Formula & Space group & Functional & Result \\
\hline
Pr$_{2}$Hf$_{2}$O$_{7}$ pyrochlore & - & ML-r²SCAN & electronic dielectric constant 4.32 \\
film of orthorhombic indium phosphate (011) on cubic copper tantalum selenide (110) & - & ML-r²SCAN+rVV10 with HSE06 band edges & valence-band edge of InPO$_{4}$ above that of Cu$_{3}$TaSe$_{4}$ -2.74 eV \\
silicon (111) with a NbPt$_{2}$ overlayer, with interfacial As & - & ML-r²SCAN & areal energy density of the interface 0.06 J/m² \\
CsNdW$_{2}$O$_{8}$ & C2/m, monoclinic & ML-HSE & electronic dielectric constant 3.66 \\